{"compound": "LaSb5O12", "space_group": "R-3m", "system": "fluorine-for-oxygen substitution, in the growth that favours it most", "method": "ML-r²SCAN with HSE06 band edges", "remark": "further charges may be stable", "energy of formation for net charge 0 with the electron chemical potential at the VBM [eV]": 1.95}
{"compound": "Ca6Mg6Cu2P9Au", "space_group": "P63/mmc", "system": "Mg vacancy, in the growth that favours it most", "method": "ML-r²SCAN+rVV10 with HSE06 band edges", "remark": "further charges may be stable", "energy of formation for net charge 0 with the electron chemical potential at the VBM [eV]": 1.62}
{"compound": "CaCuAs", "space_group": "P63/mmc", "system": "carbon-for-arsenic substitution, in the growth that favours it most", "method": "ML-r²SCAN with HSE06 band edges", "remark": "further charges may be stable", "energy of formation for net charge 0 with the electron chemical potential at the VBM [eV]": 2.34}
{"compound": "ZnAl2Te4", "space_group": "I-4", "system": "Ni on Zn's site, in the growth that favours it most", "method": "ML-r²SCAN+rVV10 with HSE06 band edges", "remark": "further charges may be stable", "energy of formation for net charge 0 with the electron chemical potential at the VBM [eV]": 0.65}
{"compound": "Mg3HgTe4", "space_group": "P-43m", "system": "aluminum-for-magnesium substitution, in the growth that favours it most", "method": "ML-r²SCAN+rVV10 with HSE06 band edges", "remark": "further charges may be stable", "energy of formation for net charge 0 with the electron chemical potential at the VBM [eV]": 0.97}
{"compound": "Ge7Si9", "space_group": "Pm", "system": "Ge vacancy, in the growth that favours it most", "method": "ML-r²SCAN with HSE06 band edges", "remark": "further charges may be stable", "energy of formation for net charge 0 with the electron chemical potential at the VBM [eV]": 3.32}
{"compound": "LaBiTe3", "space_group": "R3c", "system": "holmium-for-bismuth substitution, in the growth that favours it most", "method": "ML-r²SCAN with HSE06 band edges", "remark": "further charges may be stable", "energy of formation for net charge 0 with the electron chemical potential at the VBM [eV]": 0.10}
{"compound": "GaAl3Sb2As2", "space_group": "C2", "system": "tellurium-for-arsenic substitution, in the growth that favours it most", "method": "ML-r²SCAN+rVV10 with HSE06 band edges", "remark": "further charges may be stable", "energy of formation for net charge 0 with the electron chemical potential at the VBM [eV]": 1.28}
{"compound": "MgZn3O4", "space_group": "Cm", "system": "hydrogen interstitial, in the growth that favours it most", "method": "ML-r²SCAN with HSE06 band edges", "remark": "further charges may be stable", "energy of formation for net charge 0 with the electron chemical potential at the VBM [eV]": 2.20}
{"compound": "Zn2SeS", "space_group": "R3m", "system": "oxygen-for-sulfur substitution, in the growth that favours it most", "method": "ML-r²SCAN with HSE06 band edges", "remark": "further charges may be stable", "energy of formation for net charge 0 with the electron chemical potential at the VBM [eV]": 0.81}
{"compound": "Sc2S3", "space_group": "P-1", "system": "oxygen-for-sulfur substitution, in the growth that favours it most", "method": "ML-r²SCAN with HSE06 band edges", "remark": "further charges may be stable", "energy of formation for net charge 0 with the electron chemical potential at the VBM [eV]": 0.80}
{"compound": "Sr3CaO4", "space_group": "Cmmm", "system": "erbium-for-calcium substitution, in the growth that favours it most", "method": "ML-r²SCAN with HSE06 band edges", "remark": "further charges may be stable", "energy of formation for net charge 0 with the electron chemical potential at the VBM [eV]": 0.79}
{"compound": "GaScN2", "space_group": "Pmc21", "system": "antisite gallium on the scandium sublattice, in the growth that favours it most", "method": "ML-r²SCAN with HSE06 band edges", "remark": "further charges may be stable", "energy of formation for net charge 0 with the electron chemical potential at the VBM [eV]": -0.09}
{"compound": "C24H28N2", "space_group": "P-1", "system": "oxygen-for-nitrogen substitution, in the growth that favours it most", "method": "ML-r²SCAN with HSE06 band edges", "remark": "further charges may be stable", "energy of formation for net charge 0 with the electron chemical potential at the VBM [eV]": 1.52}
{"compound": "Cd4TeSe3", "space_group": "P-43m", "system": "lithium-for-cadmium substitution, in the growth that favours it most", "method": "ML-r²SCAN+rVV10 with HSE06 band edges", "remark": "further charges may be stable", "energy of formation for net charge 0 with the electron chemical potential at the VBM [eV]": 1.11}
{"compound": "Li2MgSi", "space_group": "P-43m", "system": "phosphorus-for-silicon substitution, in the growth that favours it most", "method": "ML-r²SCAN with HSE06 band edges", "remark": "further charges may be stable", "energy of formation for net charge 0 with the electron chemical potential at the VBM [eV]": 0.87}
{"compound": "As4S4", "space_group": "P21/c", "system": "As on S's site, in the growth that favours it most", "method": "ML-r²SCAN+rVV10 with HSE06 band edges", "remark": "further charges may be stable", "energy of formation for net charge 0 with the electron chemical potential at the VBM [eV]": 0.86}
{"compound": "K3Y3TcP13O41", "space_group": "P21/c", "system": "P on Y's site, in the growth that favours it most", "method": "ML-r²SCAN with HSE06 band edges", "remark": "further charges may be stable", "energy of formation for net charge 0 with the electron chemical potential at the VBM [eV]": 2.24}
{"compound": "CdIn4P4Se", "space_group": "R3m", "system": "silicon-for-phosphorus substitution, in the growth that favours it most", "method": "ML-r²SCAN+rVV10 with HSE06 band edges", "remark": "further charges may be stable", "energy of formation for net charge 0 with the electron chemical potential at the VBM [eV]": 1.50}
{"compound": "BeInCl4", "space_group": "P-42c", "system": "sulfur-for-chlorine substitution, in the growth that favours it most", "method": "ML-r²SCAN with HSE06 band edges", "remark": "further charges may be stable", "energy of formation for net charge 0 with the electron chemical potential at the VBM [eV]": 1.23}
{"compound": "ZrS3", "space_group": "P21/m", "system": "interstitial H, in the growth that favours it most", "method": "ML-r²SCAN+rVV10 with HSE06 band edges", "remark": "further charges may be stable", "energy of formation for net charge 0 with the electron chemical potential at the VBM [eV]": 1.97}
{"compound": "LiPF6", "space_group": "R-3", "system": "F vacancy, in the growth that favours it most", "method": "ML-r²SCAN with HSE06 band edges", "remark": "further charges may be stable", "energy of formation for net charge 0 with the electron chemical potential at the VBM [eV]": 2.18}
{"compound": "BaB2Se4", "space_group": "Cccm", "system": "Br on Se's site, in the growth that favours it most", "method": "ML-r²SCAN+rVV10 with HSE06 band edges", "remark": "further charges may be stable", "energy of formation for net charge 0 with the electron chemical potential at the VBM [eV]": 2.56}
{"compound": "Y2Si2O7", "space_group": "P21/c", "system": "chlorine-for-oxygen substitution, in the growth that favours it most", "method": "ML-r²SCAN with HSE06 band edges", "remark": "further charges may be stable", "energy of formation for net charge 0 with the electron chemical potential at the VBM [eV]": 3.37}
{"compound": "Ca4BeS5", "space_group": "I-4m2", "system": "interstitial S, in the growth that favours it most", "method": "ML-r²SCAN with HSE06 band edges", "remark": "further charges may be stable", "energy of formation for net charge 0 with the electron chemical potential at the VBM [eV]": 1.02}
{"compound": "antifluorite Mg2Si", "system": "aluminum-for-magnesium substitution, in the growth that favours it most", "method": "ML-r²SCAN with HSE06 band edges", "remark": "further charges may be stable", "energy of formation for net charge 0 with the electron chemical potential at the VBM [eV]": 0.40}
{"compound": "Ca4GeN4", "space_group": "P42/nmc", "system": "native nitrogen interstitial, in the growth that favours it most", "method": "ML-r²SCAN with HSE06 band edges", "remark": "further charges may be stable", "energy of formation for net charge 0 with the electron chemical potential at the VBM [eV]": 2.40}
{"compound": "SrLaSbTe", "space_group": "R3m", "system": "nitrogen-for-antimony substitution, in the growth that favours it most", "method": "ML-r²SCAN+rVV10 with HSE06 band edges", "remark": "further charges may be stable", "energy of formation for net charge 0 with the electron chemical potential at the VBM [eV]": 1.25}
{"compound": "HfS2", "space_group": "P-3m1", "system": "gadolinium-for-hafnium substitution, in the growth that favours it most", "method": "ML-r²SCAN+rVV10 with HSE06 band edges", "remark": "further charges may be stable", "energy of formation for net charge 0 with the electron chemical potential at the VBM [eV]": 1.67}
{"compound": "epsilon-GaSe", "system": "antimony-for-selenium substitution, in the growth that favours it most", "method": "ML-r²SCAN+rVV10 with HSE06 band edges", "remark": "further charges may be stable", "energy of formation for net charge 0 with the electron chemical potential at the VBM [eV]": 1.36}
{"compound": "YP5", "space_group": "P21/m", "system": "germanium-for-phosphorus substitution, in the growth that favours it most", "method": "ML-r²SCAN with HSE06 band edges", "remark": "further charges may be stable", "energy of formation for net charge 0 with the electron chemical potential at the VBM [eV]": 1.26}
{"compound": "Ba2MgUO6", "space_group": "P21/c", "system": "barium vacancy, in the growth that favours it most", "method": "ML-r²SCAN with HSE06 band edges", "remark": "further charges may be stable", "energy of formation for net charge 0 with the electron chemical potential at the VBM [eV]": 4.23}